Estimated by a model fitted to DFT

We ran estimated HSE06 on N migration by the vacancy mechanism in HfO2 [P21/c] (monoclinic, on O's site, paired with a vacancy of O, charge +1) and found that its migration barrier is 2.3 eV.
We ran ML-HSE06 on Ge(i) migration in zinc blende boron monoarsenide (charge state +4) and found that its migration barrier is 2.78 eV.
When vacancy-assisted diffusion of substitutional Sr on In sites in zinc blende indium monophosphide (charge state -4) is calculated with ML-estimated HSE06, the migration barrier is 2.05 eV.
When vacancy-assisted diffusion of substitutional Co on N sites in WC-type tantalum(III) nitride is calculated with estimated r²SCAN, the migration barrier is 4.76 eV.
When C migration by the interstitial mechanism in Al2O3 [R-3c] (corundum, charge +2) is calculated with surrogate HSE06, the migration barrier is 3.02 eV.
We ran ML-predicted r²SCAN on La migration by the interstitial mechanism in ZrO2 [P42/nmc] (tetragonal, charge +3) and found that its migration barrier is 2.27 eV.
We ran ML-HSE06 on Ge migration by the interstitial mechanism in LiTaO3 [R3c] (rhombohedral, charge -2) and found that its migration barrier is 0.96 eV.
When Ta(i) migration in rhombohedral yttrium oxide fluoride (charge state +2) is calculated with surrogate HSE06, the migration barrier is 2.09 eV.
We ran estimated HSE06 on Nb migration by the interstitial mechanism in WSe2 [P63/mmc] (bulk 2H, charge 0) and found that its migration barrier is 1.55 eV.
We ran ML-estimated r²SCAN on Cu(i) migration in orthorhombic disilicon dinitride oxide (charge state -1) and found that its migration barrier is 0.43 eV.
We ran estimated r²SCAN on vacancy-assisted diffusion of substitutional Cd on Ni sites in orthorhombic nickel monosilicide and found that its migration barrier is 2.48 eV.
We ran surrogate HSE06 on Se(i) migration in zinc blende aluminium arsenide (charge state -2) and found that its migration barrier is 1.28 eV.